| formula | method | remark | result |
|---|---|---|---|
| Si0.59375Ge0.28125Sn0.125/Ga0.375Al0.625As heterojunction on a (001) GaAs substrate | ML-HSE06 + SOC | this method failed a lab check | valence band lineup (Si0.59375Ge0.28125Sn0.125 measured from Al0.625Ga0.375As) 0.63 eV |
| Ge0.9375Si0.0625/Ge0.65625Si0.34375 heterojunction on a (001) Si substrate | ML-HSE06 + SOC | this method failed a lab check | valence band lineup (Si0.0625Ge0.9375 measured from Si0.34375Ge0.65625) 0.30 eV |